Predictions of a model fitted to DFT for possibly hypothetical materials.

When a neutral Au monovacancy in AuGd2Ge in Amm2 (Au-rich) is calculated with ML-r2SCAN, the ΔEf is 2.07 eV.

We ran ML-r2SCAN on a neutral N vacancy in Sr2MgIn2N4 in C2/m (N-rich) and found that its ΔEf is 0.71 eV.

When a neutral N vacancy in YZr2N in P63/mmc (N-rich) is calculated with ML-PBEsol, the ΔEf is 4.39 eV.

We ran ML-r2SCAN on a neutral Sn monovacancy in Mn4SnSrV2Zn4 in P-4m2 (Sn-rich) and found that its ΔEf is 2.12 eV.

We ran ML-r2SCAN+rVV10 on a neutral O vacancy in Y4Pt2Se3O15 in I-4 (O-rich) and found that its ΔEf is 2.22 eV.

When a neutral O vacancy in FeO in I41/acd (O-rich) is calculated with ML-r2SCAN, the ΔEf is 4.43 eV.

When a neutral Mn vacancy in MnPtSi in Pnma (Mn-rich) is calculated with ML-r2SCAN, the ΔEf is 1.52 eV.

We ran ML-r2SCAN on a neutral N vacancy in Ti11Ta5N15 in I4mm (N-rich) and found that its ΔEf is 0.98 eV.

When a neutral N monovacancy in In2N2Zr3 in R-3m (N-rich) is calculated with ML-r2SCAN, the ΔEf is 3.78 eV.

When a neutral F monovacancy in FIr7 in Fm-3m (F-rich) is calculated with ML-r2SCAN, the ΔEf is 1.69 eV.

We ran ML-r2SCAN on a neutral Sc monovacancy in As2FeSb2Sc3 in P63/mmc (Sc-rich) and found that its ΔEf is 3.49 eV.

We ran ML-r2SCAN on a neutral N monovacancy in dihafnium nitride in I41/amd (N-rich) and found that its ΔEf is 4.07 eV.

We ran ML-r2SCAN on a neutral Ni monovacancy in Ni6P2Sr in P4/mmm (Ni-rich) and found that its ΔEf is 0.67 eV.

We ran ML-r2SCAN on a neutral O monovacancy in magnesium pyrophosphate in P21/c (O-rich) and found that its ΔEf is 4.66 eV.

We ran ML-r2SCAN on a neutral Nb monovacancy in niobium oxynitride in P21/c (Nb-rich) and found that its ΔEf is 10.28 eV.

We ran ML-r2SCAN on a neutral La monovacancy in In2La2Zn in C2/m (La-rich) and found that its ΔEf is 2.81 eV.